Crystal  Space group  Functional  Modulus of elasticity in shear [GPa]
Sr2Ir2Cu  Immm  ML-DFT (r2SCAN)  37